Estimated by a model fitted to DFT

Compound & System & Functional & Binding energy for E_F pinned at mid-gap [eV] \\
\hline
low quartz (SiO2) & 1NN complex of the Li_i defect with a single F atom replacing O & ML-estimated HSE06 & -0.82 \\